Estimates, from a fitted model

For each compound: ML-estimated band-gap energy [eV]; ML-estimated bulk modulus B [GPa]; ML-estimated heat of formation [eV/atom]
Zn$_{1.6055}$Cu$_{1.28}$Ni$_{0.0845}$As$_2$O$_8$: 3.0 72 -1.46
KMoCrO$_6$: 2.0 29.6 -2.00
Ba$_2$Y$_2$O$_5$: 4.9 101 -3.48
Er$_3$Nb$_3$In$_4$O$_{18}$: 3.7 167 -2.86
S$_2$Cl$_{1.94}$OF$_{0.06}$: 2.8 10.9 -0.53
SnBiNaS3: 1.3 32.9 -0.66
H$_8$FeO$_4$F$_2$: 3.7 34.9 -1.31
Nb$_3$Bi$_5$I$_4$O$_{13}$: 1.9 48.3 -1.75